A fitted model's guesses for materials that may not exist (not first-principles results).

| Compound | Space group | Method | Young modulus [GPa] |
|---|---|---|---|
| CaCeP2 | R-3m | ML-r2SCAN meta-GGA | 104 |